Values estimated by a neural network for possibly hypothetical materials (not simulated directly)

Q: What does ML-r²SCAN give for RbTlZnIn2PbF12 [Imma]?
A: The effective mass (holes) is 3.7 mₑ.